Formula & Theory & Remark & Hole barrier from the first layer into the second [eV] \\
\hline
GaAs0.1875Sb0.8125/In0.1875Ga0.8125As on GaSb(001) & ML-HSE06 with spin–orbit coupling & this method failed a lab check & 0.24 \\
interface of Ga$_{0.9375}$Al$_{0.0625}$As with ZnTe$_{0.1875}$Se$_{0.8125}$ grown on GaAs(001) & ML-HSE06 with spin–orbit coupling & this method failed a lab check & 0.52 \\
Ge/AlAs0.8125P0.1875 on GaAs(001) & ML-HSE06 with spin–orbit coupling & this method failed a lab check & 1.31 \\
interface of Al$_{0.875}$Ga$_{0.125}$As$_{0.75}$P$_{0.25}$ with Ga$_{0.375}$Al$_{0.625}$P grown on GaAs(001) & ML-HSE06 with spin–orbit coupling & this method failed a lab check & 0.09 \\